# Output of a DFT surrogate for materials that may not exist (not calculations)

At the ML-HSE06 + spin-orbit coupling level, the InAlAs (25% In)/GaPSb (18.75% Sb) heterojunction, coherently strained to (001)-oriented GaAs (remark: this method failed a lab check) shows an E_c(GaP0.8125Sb0.1875) - E_c(In0.25Al0.75As) of 0.00 eV.

At the ML-HSE06 + spin-orbit coupling level, the AlGaAs (87.5% Al)/AlGaAs (62.5% Al) heterojunction, coherently strained to (001)-oriented GaAs (remark: this method failed a lab check) shows an E_c(Al0.625Ga0.375As) - E_c(Al0.875Ga0.125As) of 0.14 eV.

At the ML-HSE06 + spin-orbit coupling level, the InAlAs (62.5% In)/In0.1875Al0.8125As0.75Sb0.25 heterojunction, coherently strained to (001)-oriented MgSe (remark: this method failed a lab check) shows an E_c(In0.1875Al0.8125As0.75Sb0.25) - E_c(In0.625Al0.375As) of 0.55 eV.

At the ML-HSE06 + spin-orbit coupling level, the AlAsP (18.75% P)/SiGe (3.125% Ge) heterojunction, coherently strained to (001)-oriented AlAs0.3125P0.6875 (remark: this method failed a lab check) shows an E_c(Si0.96875Ge0.03125) - E_c(AlAs0.8125P0.1875) of -0.26 eV.

At the ML-HSE06 + spin-orbit coupling level, GaSb/In0.8125Ga0.1875As0.8125Sb0.1875 on In0.875Al0.125As(001) (remark: this method failed a lab check) shows an E_c(In0.8125Ga0.1875As0.8125Sb0.1875) - E_c(GaSb) of -0.91 eV.

According to ML-HSE06 + spin-orbit coupling, the GaAs/In0.5Al0.4375Ga0.0625P heterojunction, coherently strained to (110)-oriented AlAs (remark: this method failed a lab check) has an E_c(In0.5Al0.4375Ga0.0625P) - E_c(GaAs) of 0.20 eV.

According to ML-HSE06 + spin-orbit coupling, the In0.125Al0.875As0.3125Sb0.6875/GaSb heterojunction, coherently strained to (001)-oriented InAs (remark: this method failed a lab check) has an E_c(GaSb) - E_c(In0.125Al0.875As0.3125Sb0.6875) of -0.30 eV.

According to ML-HSE06 + spin-orbit coupling, the Ge/AlAsP (25% P) heterojunction, coherently strained to (001)-oriented Si0.1875Ge0.8125 (remark: this method failed a lab check) has an E_c(AlAs0.75P0.25) - E_c(Ge) of -0.20 eV.

At the ML-HSE06 + spin-orbit coupling level, the Al0.0625Ga0.9375As0.5625Sb0.4375/Hg0.125Zn0.375Mg0.5Se heterojunction, coherently strained to (001)-oriented InP (remark: this method failed a lab check) shows an E_c(Hg0.125Zn0.375Mg0.5Se) - E_c(Al0.0625Ga0.9375As0.5625Sb0.4375) of 0.00 eV.

At the ML-HSE06 + spin-orbit coupling level, Si0.1875Ge0.8125/Si0.5Ge0.5 on Si0.75Ge0.25(001) (remark: this method failed a lab check) shows an E_c(Si0.5Ge0.5) - E_c(Si0.1875Ge0.8125) of -0.12 eV.

At the ML-HSE06 + spin-orbit coupling level, InAs/In0.5Al0.5As on MgSe0.9375Te0.0625(001) (remark: this method failed a lab check) shows an E_c(In0.5Al0.5As) - E_c(InAs) of 0.69 eV.

At the ML-HSE06 + spin-orbit coupling level, the AlGaN (56.25% Al)/In0.25Al0.6875Ga0.0625N heterojunction, coherently strained to (10−10)-oriented ZnO (remark: this method failed a lab check) shows an E_c(In0.25Al0.6875Ga0.0625N) - E_c(Al0.5625Ga0.4375N) of -0.50 eV.

At the ML-HSE06 + spin-orbit coupling level, Zn0.8125Mg0.1875Se/GaAs0.4375P0.5625 on In0.375Al0.625As(001) (remark: this method failed a lab check) shows an E_c(GaAs0.4375P0.5625) - E_c(Zn0.8125Mg0.1875Se) of -0.04 eV.

According to ML-HSE06 + spin-orbit coupling, the ZnMgSe (75% Zn)/InAlP (25% In) heterojunction, coherently strained to (110)-oriented GaAs (remark: this method failed a lab check) has an E_c(In0.25Al0.75P) - E_c(Zn0.75Mg0.25Se) of -0.02 eV.

According to ML-HSE06 + spin-orbit coupling, the In0.3125Al0.6875As0.5625P0.4375/GaAsP (56.25% P) heterojunction, coherently strained to (110)-oriented In0.25Ga0.75P (remark: this method failed a lab check) has an E_c(GaAs0.4375P0.5625) - E_c(In0.3125Al0.6875As0.5625P0.4375) of 0.51 eV.

According to ML-HSE06 + spin-orbit coupling, the AlAsP (18.75% P)/GaAsSb (12.5% Sb) heterojunction, coherently strained to (001)-oriented GaAs (remark: this method failed a lab check) has an E_c(GaAs0.875Sb0.125) - E_c(AlAs0.8125P0.1875) of -0.02 eV.